Predictions of a model fitted to DFT for materials that may not exist

[ML-r2SCAN with HSE06's shift] amorphous HfO2-ZrO2-Al2O3-SiO2 (22 mol% ZrO2, 9.9 mol% Al2O3 and 9.9 mol% SiO2, balance HfO2) (remark: a learned potential made the glass; this method failed a lab check): estimated E_Tauc = 5.45 eV
[ML-r2SCAN, from the Fermi surface] Hf3W7C7 (#155): average plasma frequency = 2.64 eV
[ML-r2SCAN] (1 1 1) LiSb3O8 surface (#14): surface energy per unit area = 1.31 J/m^2
[ML-r2SCAN+rVV10] amorphous H21Mg79 (2.019 g/cm3) (remark: a learned potential made the glass): elastic modulus = 45.9 GPa
[ML-r2SCAN+rVV10] (1 0 0) ScSe2 surface (#129): surface energy per unit area = 0.51 J/m^2
[ML-r2SCAN] ZrMo2 (#227): bulk resistivity at room temperature = 12.7 μΩ-cm
[ML-r2SCAN+rVV10] P63/mmc InGaO3(11-20) on Pnma GeSe(100) (remark: this method failed a lab check): work per unit area to separate the interface into two free surfaces = 0.88 J/m^2
[ML-r2SCAN+rVV10 with HSE06 band edges] Na3Sb (0001) with an Au (111) overlayer (remark: this method failed a lab check): Schottky barrier Φn = 0.18 eV
[ML-r2SCAN+rVV10] Cs2NaGdP2 (#72): heat of formation = -0.90 eV per atom
[ML-r2SCAN+rVV10] amorphous Hf0.77Ba0.23OxNy (N/(N+O) = 0.44) (remark: a learned potential made the glass): per-atom formation energy = -2.72 eV per atom
[ML-r2SCAN] Te (#225), dilute-limit Zn incorporation: solution energy relative to the elemental solute = -0.31 eV
[ML-r2SCAN+rVV10 with HSE06 band edges] Zn3HgTe4 (P-43m), interstitial Te (remark: further charges may be stable): E(+1/0) - E_VBM = 0.34 eV
[ML-r2SCAN with HSE06 band edges] SrGa(BO3)F2 (#176), vacant oxygen site, optimal growth conditions for forming the defect (remark: further charges may be stable): formation energy with the Fermi level at midgap = 1.85 eV
[ML-r2SCAN with HSE06 band edges] YScO3 (#185), yttrium-site magnesium, optimal growth conditions for forming the defect (remark: further charges may be stable): formation energy with the Fermi level at midgap = 1.09 eV
[ML-r2SCAN] alpha-Al, dilute-limit Mg incorporation: solution energy relative to the elemental solute = 0.29 eV
[ML-r2SCAN+rVV10] In(101) on B-ended ScB2(11−21) (aluminium diboride structure) (remark: this method failed a lab check): reversible work per unit area to separate the interface into two free surfaces = 1.95 J/m^2
[ML-r2SCAN] amorphous Ca0.54Zr0.46OxNy (N/(N+O) = 0.24) (remark: a learned potential made the glass): εs = 18.7
[ML-HSE06] Rb2PaS3 (#119): estimated Eg = 2.25 eV
[ML-r2SCAN] MgZn5SeS5 (#7), temperature: 300: average lattice thermal conductivity κL at room temperature without isotope scattering (Boltzmann transport equation, r2SCAN) = 16.0 W/mK
[ML-r2SCAN+rVV10] Ag5SbTe6 (#12): estimated Eg = 0.00 eV
[ML-r2SCAN] Sc2InAs3S6O6 (Pm) (remark: without LO-TO splitting): highest optical phonon frequency at Γ = 820 cm-1
[ML-r2SCAN] (2 1 1) Sr3Ta4O12 surface (#204): vacuum work function = 2.85 eV
[ML-r2SCAN] amorphous Ti0.77Ca0.23O1.77 (remark: a learned potential made the glass): εs = 25.9
[ML-HSE06+SOC] In0.0625Al0.5625Ga0.375N/In0.25Al0.625Ga0.125N heterojunction, pseudomorphic on ZnO(0001) (remark: this method failed a lab check): CBO (In0.25Al0.625Ga0.125N − In0.0625Al0.5625Ga0.375N) = -0.41 eV
[ML-DD-RSH-CAM] ZnGa2Te4 (#82), zinc-site cobalt (remark: further charges may be stable): E(0/−1) - E_VBM = 1.41 eV
[ML-r2SCAN] Sr3Pt4Al2Ca2 (#164): intraband plasma frequency = 3.31 eV
[ML-r2SCAN] (11-21) Nb3VB8 surface (#191): surface energy per unit area = 1.99 J/m^2
[ML-r2SCAN+rVV10] amorphous ZnO-WO3-SnO2 (20 mol% WO3 and 18 mol% SnO2, balance ZnO) (remark: a learned potential made the glass): density (d) = 6.26 g cm⁻³
[ML-r2SCAN with HSE06 band edges] Mg2SiO4 (#12), silicon-site niobium (remark: further charges may be stable): E(+1/0) - E_VBM = 3.75 eV
[ML-r2SCAN+rVV10] Ta (110) on Ti2C (111) (remark: this method failed a lab check): work per unit area to separate the interface into two free surfaces = 5.47 J/m^2
[ML-r2SCAN] GdSc3Ta2O11 (#164): heat of formation = -3.53 eV per atom
[ML-r2SCAN] (1 1 0) Nb3Ru surface (#225): surface energy per unit area = 2.51 J/m^2